Task: estimate the ML-DFT-r2SCAN result for YIrCuGe2(001) [No. 119].
Answer: WF 2.99 eV

Q: What does ML-DFT-r2SCAN give for WFeB(21-31) [No. 189]?
A: The WF is 4.61 eV.

Task: estimate the ML-DFT-r2SCAN result for VAu2(1-11) [No. 2].
Answer: WF 4.68 eV

Q: What does ML-r2SCAN+rVV10 give for the (11-2) surface of Y5Si2O12 [C2/m]?
A: The WF is 6.10 eV.